Li5Er5Si3Ge2 in P-62m was studied in ML-r2SCAN meta-GGA, where its solar absorptivity of the opaque material equals 53.6 %. Within ML-r2SCAN meta-GGA, La5V2Cr3P5Rh10 in P4/mmm is found to have a transverse speed of sound of 2.67 km s⁻¹.